| crystal | space group | method | Im ε_inter at ħω = 1.25 eV |
|---|---|---|---|
| La6RhAg2 | I4mm | ML-r2SCAN | 34.7 |